Surrogate-model predictions

crystal; symmetry; system; theory; remark; result
α-quartz silica; P3221; (Y_Si–K_i) defect complex; ML-estimated HSE06 hybrid DFT; shallow levels aren't counted; transition level below conduction band (0/-2) 0.47 eV
lithium tantalate (LiTaO3); R3c; Ru_i migration, rhombohedral, neutral charge state; ML-predicted r2SCAN meta-GGA; -; migration barrier 1.38 eV
periclase (magnesium oxide); -; (Ag_Mg–N_O) defect complex; ML-estimated HSE06 hybrid DFT; shallow levels aren't counted; transition level above valence band (+2/+1) 0.74 eV
rutile titanium dioxide; P42/mnm; (Cl_O–Cl_O) defect complex; ML-HSE06 hybrid DFT; -; binding energy (positive if they attract) (Cl_O(+1) + Cl_O(+3) → Cl_O–Cl_O(+4)) 0.1 eV
c-indium(III) oxide; -; (Br_O–H_i) defect complex; surrogate HSE06 hybrid DFT; -; binding energy (positive if they attract) (Br_O(+3) + H_i(+1) → Br_O–H_i(+4)) -0.85 eV
zinc-blende GaAs; F-43m; S on As's site next to interstitial Li; ML-predicted HSE06 hybrid DFT; shallow levels aren't counted; transition level above valence band (+2/0) 1.14 eV
zirconium silicate (ZrSiO4); I41/amd; (Ca_Si–Co_i) defect complex; estimated HSE06 hybrid DFT; -; binding energy (positive if they attract) (Ca_Si(-1) + Co_i(+2) → Ca_Si–Co_i(+1)) 2.21 eV
beta-gallium(III) oxide; C2/m; (Al_Ga–Sr_Ga) defect complex; ML-estimated HSE06 hybrid DFT; shallow levels aren't counted; transition level below conduction band (+1/0) 3.56 eV
HfO2; P21/c; Mn migration by the interstitial mechanism, monoclinic, charge +1; ML-estimated r2SCAN meta-GGA; -; migration barrier 3.08 eV
diamond-cubic germanium; Fd-3m; (Nb_Ge–Pd_Ge) defect complex; ML-predicted HSE06 hybrid DFT; -; binding energy (positive if they attract) (Fermi level at the conduction band's bottom) 1 eV
α-gallium nitride; -; (Si_Ga–Cu_i) defect complex; estimated HSE06 hybrid DFT; -; binding energy (positive if they attract) (Fermi level at the valence band's top) -1.01 eV
CaF2; Fm-3m; C on F's site next to interstitial vanadium (V, which isn't a vacancy); ML-HSE06 hybrid DFT; shallow levels aren't counted; transition level above valence band (+4/+2) 3.27 eV
sinoite (disilicon dinitride oxide); -; (Hf_Si–Ta_Si) defect complex; ML-estimated HSE06 hybrid DFT; -; binding energy (positive if they attract) (Hf_Si(0) + Ta_Si(0) → Hf_Si–Ta_Si(0)) 0.48 eV
zirconium dioxide (ZrO2); P42/nmc; Ag_i migration, tetragonal, 2+ charge state; ML-r2SCAN meta-GGA; -; migration barrier 1.91 eV
wurtzite ZnO; P63mc; Lu on Zn's site next to Se on O's site; ML-estimated HSE06 hybrid DFT; -; binding energy (positive if they attract) (between neutral defects) -0.15 eV
4H-SiC; P63mc; Au on Si's site next to interstitial Na; estimated HSE06 hybrid DFT; -; binding energy (positive if they attract) (Fermi level at the valence band's top) 0.35 eV